Estimated by a model fitted to DFT

formula  method  remark  work of separation (WoS) [J/m^2]
Pnnm PtGe2(110) on P63/mmc Mo2GaC(0001)  surrogate r²SCAN+rVV10  -  3.68
Pd3Te2(010) covered by LaSe(100)  surrogate r²SCAN+rVV10  -  1.65
P-6m2 TaN(10-10) on Pm-3n V3Sb(110)  surrogate r²SCAN+rVV10  -  3.89
TaAs(001) covered by Al(100)  surrogate r²SCAN+rVV10  -  3.98
Pm-3m Pd3Sn(110) on Pm-3m AuZn(110)  surrogate r²SCAN+rVV10  -  3.02
Bi2OS2(001) covered by TaON(111)  surrogate r²SCAN+rVV10  -  0.55
Sr2SnS4(100) covered by Nb3Ge(110)  surrogate r²SCAN+rVV10  this method failed a lab check: work of separation  2.57
Fm-3m ScN(100) on F-43m InSb(100)  surrogate r²SCAN+rVV10  -  0.79
TiSi(110) covered by Nb2C(100)  surrogate r²SCAN+rVV10  -  3.5
BaS(100) covered by BaSiF6(10-10)  surrogate r²SCAN+rVV10  -  0.31
Mo3Al2C(100) covered by Cu15Si4(100)  surrogate r²SCAN+rVV10  -  3.65
InF3(0001) covered by Ti2AlN(0001)  surrogate r²SCAN+rVV10  this method failed a lab check: work of separation  4.77
F-43m BP(110) on P-3m1 SrMg2N2(0001)  surrogate r²SCAN+rVV10  -  0.96
C2/c Ta2O5(110) on F-43m GaN(110)  surrogate r²SCAN+rVV10  -  1.42
PtSi(101) covered by Cr3C(011)  surrogate r²SCAN+rVV10  -  3.89
ThTe(110) covered by Cu3Sn(100)  surrogate r²SCAN+rVV10  -  1.69